# A fitted model's guesses for possibly hypothetical materials (not calculations)

Compound  Symmetry  Theory  Remark  Result
Mn3WS6(01-12) surface  #148  ML-r2SCAN+U  -  ionization potential 5.5 eV
Eu(SeCN)2  #15  ML-r²SCAN  without LO-TO splitting  highest zone-center phonon 2074 cm-1
S-Si-Se glass (31 at.% Si and 20 at.% Se, balance S)  -  ML-r2SCAN+D3  a learned potential made the glass  formation energy -0.5 eV/atom
Tb2PO2(101) surface  #139  ML-r²SCAN  -  surface energy 0.9 J/m2